| crystal | space group | functional | C66 [GPa] |
|---|---|---|---|
| Ba2PdAg3Ga4 | C2 | ML-r²SCAN | 12 |
| tetragonal CuScTe | P4/nmm, tetragonal | ML-r2SCAN+rVV10 | 55 |
| orthorhombic AlC3Sm3 | Pmma, orthorhombic | ML-r²SCAN | 48 |
| monoclinic F7LiO4Re2 | P2/c, monoclinic | ML-r2SCAN+rVV10 | 15 |
| SrFeO(BO3) | P21/c | ML-r²SCAN | 32 |
| Cs2UO2Cl4 | C2/m | ML-r²SCAN | 7 |
| orthorhombic CuRh6Sc5 | Immm, orthorhombic | ML-r²SCAN | 62 |
| monoclinic La4O27S4Se2Y2 | Pc, monoclinic | ML-r²SCAN | 24 |
| orthorhombic GeNb5SbTi | Pmm2, orthorhombic | ML-r²SCAN | 57 |
| tetragonal FeLiS2 | I-42d, tetragonal | ML-r2SCAN and HSE06 | 24 |
| Mg8Ga2Al | Immm | ML-r²SCAN | 26 |
| AgAlTeS | Cc | ML-r2SCAN+rVV10 and r2SCAN | 17 |
| monoclinic CaSb5 | P21/m, monoclinic | ML-r²SCAN | 23 |
| monoclinic Al2Ca8Sn | C2/m, monoclinic | ML-r²SCAN | 24 |
| monoclinic Ag8O21P8Pb4S7 | P21, monoclinic | ML-r²SCAN | 14 |
| BeSb2 | P21/c | ML-r2SCAN+rVV10 | 39 |